Estimated by a model fitted to DFT

1. 4H-SiC in #186, F atom occupying a Si lattice site paired with a C self-interstitial: ML-predicted hybrid DFT (HSE06) binding energy of the complex (F_Si^+1 + C_i^0 -> (F_Si-C_i)^+1, isolated defects minus complex) 4.45 eV
2. HfO2 in Pca21, K on Hf's site next to W on Hf's site: surrogate hybrid DFT (HSE06) binding energy of the complex (neutral pair from neutral constituents, isolated defects minus complex) 4.82 eV
3. corundum (Al2O3), Re atom occupying an Al lattice site paired with an O vacancy defect: estimated hybrid DFT (HSE06) binding energy of the complex (neutral pair from neutral constituents, isolated defects minus complex) 1.52 eV